Estimates for ideal, clean interfaces

Q: What does surrogate r²SCAN+rVV10 give for P21/m Ta2Se3(10-1) on P63/mmc Ti(10-11)?
A: The work of separation is 2.46 J/m².